Estimates, from a fitted model

For each compound: ML-estimated Debye temperature Θ_D [K]; ML-estimated heat of formation [eV per atom]; ML-estimated shear modulus [GPa]; ML-estimated coefficient of linear thermal expansion [10⁻⁶/K]; ML-estimated bulk modulus [GPa]
Al₁.₀₆Cu₀.₉₄ | 455 -0.21 64 16.4 110
TiMnGe [Pnma] | 455 -0.55 77 12.9 130
CsSnI₅ | 91.2 -0.8 4.65 36.3 7.9
LaAg₀.₉₉Au₀.₀₁Sb₂ | 257 -0.79 33.9 15.1 71
Ti₀.₉₀₁₆Fe₀.₀₁₈₄Nb₀.₁₀₈Al₀.₉₇₂ | 526 -0.41 72 10.8 120
VTe₀.₉S₁.₁ | 219 -0.73 19.1 14.6 44
Cu₀.₉₈Mn₀.₄₈Pd₀.₄₈As | 227 -0.25 29.6 16.7 90
Cr0.75Fe0.25 | 557 0.07 110 10.3 210
Pb₀.₉Bi₁.₁Pd | 152 -0.23 20.0 17.6 68
TaMn₀.₆₁₅Fe₀.₆₁₅Te₃ | 162 -0.38 19.4 14.9 37
MgZrSe3 [Cmcm] | 263 -1.5 29.8 13.0 57
Sr₂In₄SnPb | 162 -0.43 17.5 20.5 37
Na₃BAs₂ [P2₁/c] | 222 -0.35 10.7 27.8 21
Cu₀.₀₃Nb₀.₀₂Ta₀.₉₈S₂ | 247 -1.2 34.1 10.7 58
LaGe₁₂Ru₄ [Im3̄] | 362 -0.35 69 10.9 130
TaSZr | 338 -1.1 83 7.9 150
Ti(MoS₄)₂ | 251 -0.72 15.5 15.4 24
Mg₁.₃₂Pd₀.₆₈ | 302 -0.52 27.9 18.8 68
Pb₀.₁Sn₀.₇₉Se₀.₂₁Te₀.₉ [Fm3̄m] | 177 -0.31 19.3 18.7 39
HfBr₄ | 118 -1.6 6.7 28.6 12
Sc₀.₃V₀.₇N₀.₈₁O₀.₁₆ | 655 -1.6 120 9.9 230
Al₀.₃In₀.₇As [P6₃mc] | 269 -0.39 31.0 5.5 64
Hf₂CMgPd₃Ge₄ [Pm] | 286 -0.59 55 11.1 140
Ca₄Re₂Ce₈ | 150 -0.09 13.2 15.6 26
LuPdPt₄ | 259 -0.61 81 8.7 210
HgY₁₄Pb | 216 -0.29 25.9 11.2 46
YSb₁₂ | 200 -0.19 22.6 14.2 44
La₃Ni₂₀In₆ [Fm3̄m] | 281 -0.31 46.5 13.4 120
HoMnPb3 | 142 -0.30 22.5 17.7 53
As6Pd6Se | 233 -0.36 32.8 13.2 120
Cs₄P₃Se₁₄ | 126 -0.64 6.0 31.3 11
LaOs₄Si₁₂ | 495 -0.43 109 8.0 190